Estimated by a model fitted to DFT

InP (indium phosphide), P-site O next to a Mn interstitial defect | ML-predicted hybrid DFT (HSE06) | binding energy (O$_\text{P}^{0}$ + Mn$_\text{i}^{0}$ → (O$_\text{P}$-Mn$_\text{i}$)$^{0}$, positive = bound) 0.75 eV
alpha-Al2O3 [R-3c], C on Al's site next to interstitial Al | surrogate hybrid DFT (HSE06) | binding energy (Fermi level at the conduction band minimum, positive = bound) 6.24 eV
monoclinic hafnium oxide [P2$_1$/c], Hf-site In next to a Hf vacancy | surrogate hybrid DFT (HSE06) | binding energy (In$_\text{Hf}^{1-}$ + V$_\text{Hf}^{2-}$ → (In$_\text{Hf}$-V$_\text{Hf}$)$^{3-}$, positive = bound) 0.08 eV
Si (silicon), Pd substitutional next to a Si interstitial | estimated hybrid DFT (HSE06) (remark: shallow levels aren't counted) | (2+/1+) CTL above the VBM 0.15 eV
AlN (aluminum nitride), interstitial Ta diffusion, 5+ charge state | estimated hybrid DFT (HSE06) | migration barrier 2.28 eV
c-boron nitride, B-site La next to a Ni interstitial defect | surrogate hybrid DFT (HSE06) | binding energy (Fermi level in the middle of the gap, positive = bound) 0.81 eV
monoclinic zirconia, interstitial Zn diffusion, 2+ charge state | ML-DFT (r2SCAN) | migration barrier 2.26 eV
4H-silicon carbide, Si-site P next to C-site Se | ML-estimated hybrid DFT (HSE06) | binding energy (P$_\text{Si}^{1+}$ + Se$_\text{C}^{0}$ + e⁻ → (P$_\text{Si}$-Se$_\text{C}$)$^{0}$, positive = bound) 1.01 eV
HfZrO$_4$ (HZO) [Pc], Zr-site Y next to a Mn interstitial defect, alloy with ordered site occupancy | estimated hybrid DFT (HSE06) (remark: shallow levels aren't counted) | (1-/2-) CTL above the VBM 4.67 eV
BAs [F-43m], Pd migration by the interstitial mechanism, zinc-blende, charge +2 | ML-DFT (r2SCAN) | migration barrier 1.66 eV
bixbyite In2O3 [Ia-3], As on O's site next to Cu on In's site | surrogate hybrid DFT (HSE06) | binding energy (Fermi level in the middle of the gap, positive = bound) 4.16 eV
C [Fd-3m], O on C's site next to interstitial Ni | ML-estimated hybrid DFT (HSE06) | binding energy (O$_\text{C}^{1-}$ + Ni$_\text{i}^{1-}$ → (O$_\text{C}$-Ni$_\text{i}$)$^{2-}$, positive = bound) 3.14 eV
GaAs (gallium arsenide), Ga-site Ba next to As-site N | ML-predicted hybrid DFT (HSE06) (remark: shallow levels aren't counted) | acceptor ionization energy (0/1-) 0.33 eV
2H-WSe2 [P63/mmc], La on W's site next to Zr on W's site | ML-estimated hybrid DFT (HSE06) | binding energy (neutral pair from neutral constituents, positive = bound) 0.88 eV
HfSiO4 [I41/amd], Au migration by the interstitial mechanism, zircon-type, charge 0 | estimated DFT (r2SCAN) | migration barrier 0.22 eV
ZrSiO4 [I41/amd], In on Si's site next to Re on Zr's site | ML-estimated hybrid DFT (HSE06) | binding energy (In$_\text{Si}^{1-}$ + Re$_\text{Zr}^{3+}$ → (In$_\text{Si}$-Re$_\text{Zr}$)$^{2+}$, positive = bound) 1.19 eV
zinc-blende CdTe [F-43m], I on Te's site next to interstitial Li | estimated hybrid DFT (HSE06) | binding energy (I$_\text{Te}^{1+}$ + Li$_\text{i}^{1+}$ → (I$_\text{Te}$-Li$_\text{i}$)$^{2+}$, positive = bound) -0.3 eV
GaN (gallium nitride), Ga-site Sr next to Ga-site W | surrogate hybrid DFT (HSE06) (remark: shallow levels aren't counted) | (1+/0) CTL above the VBM 2.36 eV
α-quartz silica [P3$_2$21], Si-site B next to Si-site Be | ML-predicted hybrid DFT (HSE06) | binding energy (neutral pair from neutral constituents, positive = bound) 1.76 eV
AlAs (aluminum arsenide), vacancy-mediated Ga diffusion on the As sublattice, 1- charge state | ML-hybrid DFT (HSE06) | migration barrier 2.64 eV
rutile tin dioxide, interstitial S diffusion, 2- charge state | surrogate hybrid DFT (HSE06) | migration barrier 0.41 eV
ZnO (zinc oxide), interstitial Te diffusion, 2+ charge state | estimated DFT (r2SCAN) | migration barrier 0.73 eV
rutile titanium dioxide, H interstitial defect next to a Li interstitial defect | surrogate hybrid DFT (HSE06) | binding energy (H$_\text{i}^{0}$ + Li$_\text{i}^{1+}$ → (H$_\text{i}$-Li$_\text{i}$)$^{1+}$, positive = bound) -0.03 eV
beta-silicon nitride, Si-site Ca next to Si-site Sn | estimated hybrid DFT (HSE06) | binding energy (Fermi level at the conduction band minimum, positive = bound) -3.06 eV